ZnPtO3 in R3c, (11-20) surface
functional: ML-DFT (r2SCAN)
valence band maximum below the vacuum level: 6.39 eV

Li2TiO3 in Immm, (010) surface
functional: ML-r2SCAN+U
valence band maximum below the vacuum level: 5.99 eV

Na2MgF4 (sodium magnesium fluoride) in #55, (100) slab
functional: ML-DFT (r2SCAN)
valence band maximum below the vacuum level: 7.69 eV

Cu2GeO4(100) in #227
functional: ML-r2SCAN+U
valence band maximum below the vacuum level: 6.76 eV

LiCdOCl(210) in #123
functional: ML-DFT (r2SCAN)
valence band maximum below the vacuum level: 5.74 eV

Cu2InAlS4 (copper indium aluminum sulfide) in #71, (011) slab
functional: ML-r2SCAN+rVV10
valence band maximum below the vacuum level: 5.27 eV

Mg3Al4O9 in C2/m, (100) surface
functional: ML-DFT (r2SCAN)
valence band maximum below the vacuum level: 6.35 eV

Mg2RuBr6 in P-31m, (0001) surface
functional: ML-DFT (r2SCAN)
valence band maximum below the vacuum level: 5.70 eV

Tl2H2As2O7·6H2O in C2/c, (11-1) surface
functional: ML-r2SCAN+rVV10
valence band maximum below the vacuum level: 6.65 eV

Dy2O2S (dysprosium oxysulfide) in #225, (311) slab
functional: ML-r2SCAN+rVV10
remark: 4f levels left out
valence band maximum below the vacuum level: 5.07 eV

Tl4BrCl3(321) in #229
functional: ML-r2SCAN+rVV10
valence band maximum below the vacuum level: 5.69 eV

NaSb(SO4)2 in C2/m, (31-2) surface
functional: ML-DFT (r2SCAN)
valence band maximum below the vacuum level: 7.36 eV

Rb2PtF6 (rubidium hexafluoroplatinate(IV)) in #164, (0001) slab
functional: ML-r2SCAN+rVV10
valence band maximum below the vacuum level: 6.32 eV

BaAgLaTe3 (barium silver lanthanum telluride) in #63, (130) slab
functional: ML-DFT (r2SCAN)
valence band maximum below the vacuum level: 4.46 eV

CsAg3HfS4 (cesium silver hafnium sulfide) in #215, (310) slab
functional: ML-DFT (r2SCAN)
valence band maximum below the vacuum level: 4.44 eV

KBaPdTaO6(10-10) in #186
functional: ML-r2SCAN+rVV10
valence band maximum below the vacuum level: 4.95 eV